ordered Rb0.5Li0.5Cl [P3121]
functional: ML-r2SCAN and r2SCAN+rVV10
high-frequency relative permittivity: 2.38

BaMnV4Co4O16 [P1]
functional: ML-HSE06
high-frequency relative permittivity: 4.28

O5SbV [P4/n]
functional: ML-r2SCAN
clamped-ion permittivity ε∞ computed with the r2SCAN functional: 4.58

CoO8S2Zn [C2/m]
functional: ML-HSE06, on the structure from r2SCAN+U
high-frequency relative permittivity: 2.86

RbS6SeSiY3 [C2/c]
functional: ML-r2SCAN
high-frequency relative permittivity: 5.10

Ca4K4O11SeTl8 [Pm]
functional: ML-r2SCAN
clamped-ion permittivity ε∞ computed with the r2SCAN functional: 5.69

SrC2O4·3H2O [P-1]
functional: ML-r2SCAN and r2SCAN+rVV10
high-frequency relative permittivity: 2.38

AgBi2Na2P5Se16 [C2/c]
functional: ML-r2SCAN
clamped-ion permittivity ε∞ computed with the r2SCAN functional: 7.58

Ca2MgNi2O11 [Pc]
functional: ML-r2SCAN+U+rVV10 and HSE06
high-frequency relative permittivity: 3.94

Be2K3O6Pa [P-3m1]
functional: ML-r2SCAN
high-frequency relative permittivity: 2.97

Ca2KSe4 [Cm]
functional: ML-r2SCAN
clamped-ion permittivity ε∞ computed with the r2SCAN functional: 5.67

Cu2Mo3O8 [Cm]
functional: ML-r2SCAN+U
high-frequency relative permittivity: 8.3